Approximate values from a learned model for known or invented materials (not simulated directly):

largely disordered IrLu on amorphous HfO$_2$, interfacial oxygen 7 nm⁻² by ML-DFT-r2SCAN (remark: a learned potential made the glass; this method failed a lab check) -> effective gate work function φ$_m$,eff 3.95 eV
BaV$_2$O$_6$ (Pnma, no. 62) by ML-DFT-HSE06 (remark: without LO-TO splitting) -> top zone-centre optical mode 1019 cm^-1
WGe$_2$/c-BN(001) Schottky junction by ML-DFT-r2SCAN -> interface energy per unit area 4.64 J/m²
K7BBr12 (R3) by ML-DFT-r2SCAN -> effective mass (holes) 16.4 m0
Hf$_2$Ga/GaP(110) Schottky junction by ML-DFT-r2SCAN -> interface energy per unit area 0.13 J/m²
Se$_{11}$H$_{11}$BrN$_2$O (P2$_1$, no. 4) by ML-r²SCAN+rVV10 -> average electron effective mass 1.80 m0
amorphous Si0.9Ba0.1O1.9 on 4H-SiC by ML-r²SCAN with hybrid band edges (remark: a learned potential made the glass; this method failed a lab check) -> CBO (insulator relative to the semiconductor) 2.67 eV
SrAu10Zn2 (P-62m) by ML-DFT-r2SCAN -> K$_0$ 113 GPa
Ta$_2$Nb$_{28}$B$_7$S$_{29}$ (R$\bar{3}$m, no. 166) by ML-DFT-PBEsol -> shear modulus 53 GPa
glassy Ge$_{73}$Sb$_{20}$Te$_7$ by ML-r²SCAN+D3 (remark: a learned potential made the glass) -> energy of formation per atom -0.01 eV/atom
BaCa$_2$B$_6$C$_6$ (P1, no. 1) by ML-DFT-r2SCAN -> ΔH$_f$ -0.38 eV/atom
K$_3$Hf$_8$Sc$_4$AuO$_{24}$ (P1, no. 1), pair of Hf_Sc and Sc_Hf antisite defects, charge: 0 by ML-DFT-r2SCAN -> close anti-site pair energy -0.43 eV